Q: What does ML-HSE06 give for promethium incorporated on the copper sublattice (Pm_Cu) in wurtz-stannite Cu2CdSiSe4 (remark: further charges may be stable; 4f levels left out)?
A: The (0/+) charge transition level above the VBM is 1.4 eV.

Task: estimate the ML-DD-RSH-CAM result for chlorine incorporated on the oxygen sublattice (Cl_O) in GeO2 in P4_2/mnm (remark: further charges may be stable).
Answer: (0/+) charge transition level above the VBM 5.0 eV

Task: estimate the ML-r2SCAN+rVV10 with HSE06 band edges result for barium incorporated on the cesium sublattice (Ba_Cs) in Cs3NbTe2S2 in Fmm2 (remark: further charges may be stable).
Answer: (0/+) charge transition level above the VBM 1.9 eV

Task: estimate the ML-r2SCAN with HSE06 band edges result for sulfur incorporated on the nitrogen sublattice (S_N) in Ba3P6O6N8 in P-3 (remark: further charges may be stable).
Answer: (0/+) charge transition level above the VBM 3.8 eV

Q: What does ML-HSE06 give for Sb on S's site in BeCr2S4 in Pm (remark: further charges may be stable)?
A: The (0/+) charge transition level above the VBM is 0.6 eV.

Task: estimate the ML-r2SCAN with HSE06 band edges result for a selenium-site vacancy (V_Se) in Sr3MgPtSe6 (strontium magnesium platinum selenide) in R-3c (remark: further charges may be stable).
Answer: (0/+) charge transition level above the VBM 0.7 eV

Task: estimate the ML-r2SCAN with HSE06 band edges result for iron incorporated on the palladium sublattice (Fe_Pd) in Cs2PdS (cesium palladium sulfide) in P6_3/mmc (remark: further charges may be stable).
Answer: (0/+) charge transition level above the VBM 0.8 eV

Q: What does ML-r2SCAN+rVV10 with HSE06 band edges give for iron incorporated on the magnesium sublattice (Fe_Mg) in Mg2Cd3TeS4 in I-4m2 (remark: further charges may be stable)?
A: The (0/+) charge transition level above the VBM is 0.4 eV.